ML-r2SCAN gives V₃In₂SnAsAu₃ (Pmc2₁, orthorhombic) an absorption cross section per particle volume (C_abs/V) for a small sphere immersed in water, 400 to 700 nm of 11.9 μm²/μm³.

ML-r2SCAN predicts that Pt2Ge5 (C2/c) has an absorption cross section per particle volume (C_abs/V) for a small sphere immersed in water, 400 to 700 nm of 9.8 μm²/μm³.

ML-r2SCAN predicts that Ba2Fe5Ir4Pd2 (Pmmm) has an absorption cross section per particle volume (C_abs/V) for a small sphere immersed in water, 400 to 700 nm of 12.5 μm²/μm³.

ML-r2SCAN predicts that ScAlV₄NiB₂Ir₃ (P3m1, trigonal) has an absorption cross section per particle volume (C_abs/V) for a small sphere immersed in water, 400 to 700 nm of 10.0 μm²/μm³.

ML-r2SCAN predicts that SbPd5Ge (P4/mmm) has an absorption cross section per particle volume (C_abs/V) for a small sphere immersed in water, 400 to 700 nm of 17.3 μm²/μm³.

ML-r2SCAN gives TaCo₂Si (Fm-3m, cubic) an absorption cross section per particle volume (C_abs/V) for a small sphere immersed in water, 400 to 700 nm of 5.64 μm²/μm³.

ML-r2SCAN predicts that GaIn₃Pd₄Sb₄ (P-43m, cubic) has an absorption cross section per particle volume (C_abs/V) for a small sphere immersed in water, 400 to 700 nm of 13.8 μm²/μm³.

ML-r2SCAN gives SnNiTb (Pnma, orthorhombic) an absorption cross section per particle volume (C_abs/V) for a small sphere immersed in water, 400 to 700 nm of 16.4 μm²/μm³.

ML-r2SCAN predicts that LiRh4Al3 (P-3m1) has an absorption cross section per particle volume (C_abs/V) for a small sphere immersed in water, 400 to 700 nm of 19.4 μm²/μm³.

ML-r²SCAN+rVV10 gives Sn₂Sb₂Te (Pmmm, orthorhombic) an absorption cross section per particle volume (C_abs/V) for a small sphere immersed in water, 400 to 700 nm of 7.90 μm²/μm³.

ML-r2SCAN predicts that InCo2Ni3Pd13 (Cm) has an absorption cross section per particle volume (C_abs/V) for a small sphere immersed in water, 400 to 700 nm of 15.9 μm²/μm³.

ML-r2SCAN predicts that RhSrCN (P4/nmm, tetragonal) has an absorption cross section per particle volume (C_abs/V) for a small sphere immersed in water, 400 to 700 nm of 18.9 μm²/μm³.